Estimates for ideal, clean interfaces

estimated r²SCAN+rVV10 run on tetragonal Sr4P2O(101) with an orthorhombic Cu2SnTe3(121) overlayer (remark: this method failed a lab check: work of separation) finished: work of interfacial separation = 1.01 J/m²
estimated r²SCAN+rVV10 run on tetragonal BaCu2O2(100) with a rhombohedral RbTmO2(0001) overlayer finished: work of interfacial separation = 0.52 J/m²
estimated r²SCAN+rVV10 run on orthorhombic Ti3B4(001) with a tetragonal In(101) overlayer finished: work of interfacial separation = 2.61 J/m²
estimated r²SCAN+rVV10 run on P4/mmm TiAlN2(001) [rock salt (100)] on P6/mmm CoSn(10-10) finished: work of interfacial separation = 2.38 J/m²
estimated r²SCAN+rVV10 run on F-43m CdS(100) on R3m BaTiO3(11-20) finished: work of interfacial separation = 0.73 J/m²
estimated r²SCAN+rVV10 run on Cmcm TiSi2(010) on Fm-3m HfC(100) finished: work of interfacial separation = 2.63 J/m²
estimated r²SCAN+rVV10 run on tetragonal Ni3P(110) with a trigonal HfTe2(0001) overlayer finished: work of interfacial separation = 0.86 J/m²
estimated r²SCAN+rVV10 run on cubic ZnS(110) with a cubic Cs(110) overlayer (remark: this method failed a lab check: work of separation) finished: work of interfacial separation = 0.48 J/m²
estimated r²SCAN+rVV10 run on cubic VH2(111) with a tetragonal CuAl2(101) overlayer finished: work of interfacial separation = 1.91 J/m²
estimated r²SCAN+rVV10 run on I4/mmm Na2HgO2(001) on I4/mmm Na4OI2(001) finished: work of interfacial separation = 0.29 J/m²
estimated r²SCAN+rVV10 run on P6/mmm YGa2(10-11) on Fm-3m LiF(100) (remark: this method failed a lab check: work of separation) finished: work of interfacial separation = 0.55 J/m²
estimated r²SCAN+rVV10 run on rhombohedral CaPtF6(01-12) with a rhombohedral Al4C3(0001) overlayer finished: work of interfacial separation = 1.22 J/m²
estimated r²SCAN+rVV10 run on orthorhombic K2S3(010) with a TiSi2(010) (Cmcm) overlayer (remark: this method failed a lab check: work of separation) finished: work of interfacial separation = 2.14 J/m²
estimated r²SCAN+rVV10 run on tetragonal CrO2(101) with a cubic Pd(100) overlayer finished: work of interfacial separation = 2.15 J/m²
estimated r²SCAN+rVV10 run on cubic GaP(111)B with a rhombohedral As(0001) overlayer (remark: this method failed a lab check: work of separation) finished: work of interfacial separation = 0.6 J/m²
estimated r²SCAN+rVV10 run on cubic NiSi2(110) with a cubic Pt(100) overlayer finished: work of interfacial separation = 4.47 J/m²